Estimated by a model fitted to DFT

When Pm-3n Mo3Ge(100) on Ama2 Sr2SnS4(100) is calculated with ML-predicted r2SCAN+rVV10 (remark: this method failed a lab check: work of separation), the ideal work of separation is 1.5 J m⁻².
We ran ML-predicted r2SCAN+rVV10 on γ′-Cu₃Al (100)/body-centered tetragonal In (101) and found that its ideal work of separation is 1.6 J m⁻².
When β-W (100)/fcc Al (111) is calculated with ML-predicted r2SCAN+rVV10, the ideal work of separation is 4.3 J m⁻².
When rock-salt LiF (100)/defect chalcopyrite ZnIn₂Se₄ (100) is calculated with ML-predicted r2SCAN+rVV10, the ideal work of separation is 0.1 J m⁻².
When bcc Ta (110)/trigonal Sc₂C (011̄1) is calculated with ML-predicted r2SCAN+rVV10, the ideal work of separation is 3.2 J m⁻².
We ran ML-predicted r2SCAN+rVV10 on cubic LaB₆ (111)/spinel Co₃O₄ (111) (remark: this method failed a lab check: work of separation) and found that its ideal work of separation is 2.5 J m⁻².
When trigonal Co₂AlSi₂ (0001)/cubic NaCl (100) is calculated with ML-predicted r2SCAN+rVV10 (remark: this method failed a lab check: work of separation), the ideal work of separation is 0.3 J m⁻².
When tetragonal Mo₅Ge₃ (100)/L12 Ni₃Si (100) is calculated with ML-predicted r2SCAN+rVV10, the ideal work of separation is 3.8 J m⁻².